crystal, symmetry, functional, remark, highest optical phonon frequency at Γ [1/cm]
Fr3ErLu2O6, P31, ML-r²SCAN, without LO-TO splitting, 578